Surrogate-model predictions for known or invented materials (not first-principles results).

With ML-r2SCAN meta-GGA, we obtain for BaMn<sub>3</sub>In<sub>2</sub> [Cmcm] an interband ε2 (3 eV) of 11.1.